Predictions of a model fitted to DFT for possibly hypothetical materials (not calculations)

We ran ML-r²SCAN on MnB₂ (manganese diboride) in Pnma and found that its static dielectric constant ε0 is 33.